Calculated results with some random noise added

zinc oxide (ZnO), sulfur-on-oxygen substitution neighboring a sulfur-on-oxygen substitution by approximate HSE06 (remark: the host may rearrange around S_O(+2)) => binding energy for S_O^{0} + S_O^{2+} -> (S_O–S_O)^{2+} (isolated defects minus complex) 0.54 eV
Ir in Fm-3m, Ge migration by the vacancy mechanism, fcc, on Ir's site, paired with a vacancy of Ir by approximate r2SCAN => E_mig for 3D diffusion 2.48 eV
4H-silicon carbide, magnesium-on-silicon substitution by approximate HSE06 => charge-state transition level (−/2−) referenced to the VBM 1.13 eV
zinc-blende GaAs in F-43m, In on Ga's site next to N on As's site by approximate HSE06 => binding energy for In_Ga^{0} + N_As^{0} -> (In_Ga–N_As)^{0} (isolated defects minus complex) 0.2 eV
corundum (alumina), interstitial copper neighboring a calcium-on-aluminum substitution by approximate HSE06 => binding energy for Ca_Al^{0} + Cu_i^{2+} -> (Ca_Al–Cu_i)^{2+} (isolated defects minus complex) 1.17 eV
gallium nitride (GaN), carbon-on-gallium substitution neighboring an arsenic-on-nitrogen substitution by approximate HSE06 (remark: As_N–C_Ga(+1) can rearrange into a lower defect; As_N–C_Ga can rearrange into a lower defect) => charge-state transition level (3+/+) referenced to the VBM 0.12 eV
ordered Hf0.5Zr0.5O2 in Pc, yttrium-on-zirconium substitution neighboring a gallium-on-hafnium substitution, long-range-ordered alloy by approximate HSE06 => charge-state transition level (0/2−) referenced to the VBM 2.2 eV
HfO2 in Pca21, Si migration by the vacancy mechanism, polar orthorhombic, on Hf's site, paired with a vacancy of Hf, charge -4 by approximate HSE06 => migration barrier along [1 0 0] 3.08 eV